Ni(111) on CdF2(111) (fluorite structure) | ML-r2SCAN+rVV10 (remark: this method failed a lab check) | work of separation 0.91 J/m²
Ta(110) deposited on wolframite-structured ZnWO<sub>4</sub>(010) | ML-r2SCAN+rVV10 (remark: this method failed a lab check) | work of separation 2.19 J/m²
TiN(001) deposited on berlinite-structured GaPO<sub>4</sub>(01−12) | ML-r2SCAN+rVV10 (remark: this method failed a lab check) | work of separation 1.22 J/m²
CuZn(110) deposited on YB-terminated aluminium diboride-structured YB<sub>2</sub>(11−21) | ML-r2SCAN+rVV10 (remark: this method failed a lab check) | work of separation 2.66 J/m²
Al<sub>3</sub>Sc(111) deposited on FeSi-structured CoSi(001) | ML-r2SCAN+rVV10 (remark: this method failed a lab check) | work of separation 2.91 J/m²
Mg(0001) deposited on Ta-terminated TaN(0001) (ε-TaN type) | ML-r2SCAN+rVV10 (remark: this method failed a lab check) | work of separation 3.33 J/m²
Ce(001) deposited on β-YF3-structured YF<sub>3</sub>(111) | ML-r2SCAN+rVV10 (remark: this method failed a lab check) | work of separation 0.96 J/m²
Cu(001) deposited on tungsten carbide-structured MoC(10−11) | ML-r2SCAN+rVV10 (remark: this method failed a lab check) | work of separation 3.28 J/m²
Co(0001) deposited on γ-LiAlO2-structured LiAlO<sub>2</sub>(100) | ML-r2SCAN+rVV10 (remark: this method failed a lab check) | work of separation 0.63 J/m²
Mg(0001) deposited on Ta-terminated TaN(10−12) (tungsten carbide type) | ML-r2SCAN+rVV10 (remark: this method failed a lab check) | work of separation 2.53 J/m²
K(110) deposited on fluorite-structured BaF<sub>2</sub>(111) | ML-r2SCAN+rVV10 (remark: this method failed a lab check) | work of separation 0.19 J/m²
Bi(0001) on In2O3(11−20) (corundum structure) | ML-r2SCAN+rVV10 (remark: this method failed a lab check) | work of separation 0.56 J/m²
Rh(001) on BAs(110) (zinc blende structure) | ML-r2SCAN+rVV10 (remark: this method failed a lab check) | work of separation 3.42 J/m²
Zn(0001) deposited on wolframite-structured InTaO<sub>4</sub>(−111) | ML-r2SCAN+rVV10 (remark: this method failed a lab check) | work of separation 0.67 J/m²
Mg(0001) on Al2O3(11−20) (corundum structure) | ML-r2SCAN+rVV10 (remark: this method failed a lab check) | work of separation 1.03 J/m²
Be(0001) on NaF(001) (rock salt structure) | ML-r2SCAN+rVV10 (remark: this method failed a lab check) | work of separation 0.24 J/m²